Values estimated by a neural network for real and hypothetical materials.

In₀.₃₇₅Al₀.₀₆₂₅Ga₀.₅₆₂₅As/In₀.₁₈₇₅Al₀.₈₁₂₅As₀.₆₈₇₅Sb₀.₃₁₂₅ grown on In₀.₀₄₈Ga₀.₉₅₂As(110) / ML-HSE06+SOC (remark: this method failed a lab check) / valence band lineup (In₀.₃₇₅Al₀.₀₆₂₅Ga₀.₅₆₂₅As measured from In₀.₁₈₇₅Al₀.₈₁₂₅As₀.₆₈₇₅Sb₀.₃₁₂₅) -0.08 eV
As5 Cs1 Hg1 P2 Ra1 (P2/c) / ML-r²SCAN+rVV10 / enthalpy of formation -0.46 eV per atom